Predictions of a model fitted to DFT for real and hypothetical materials (not simulated directly).

Ti$_{4}$Al$_{7}$InO$_{20}$ in P4$_{2}$/m was studied in ML-HSE06, where its electronic permittivity equals 3.97. strontium hydride (SrH$_{2}$) in Pnma was studied in ML-r²SCAN, where its electronic permittivity equals 3.77.